Properties predicted by machine learning (not calculations).

Calculations on the trigonal Er2O2Se (01-11)/trigonal SiO2 (10-10) interface with ML-r2SCAN+rVV10 with HSE06 band edges (remark: 4f levels left out) yield a VBO (Er2O2Se relative to SiO2) of 3.34 eV. Calculations on the cubic RbI (100)/hexagonal BaAgP (11-20) interface with ML-r2SCAN+rVV10 with HSE06 band edges yield a VBO (RbI relative to BaAgP) of -3.37 eV.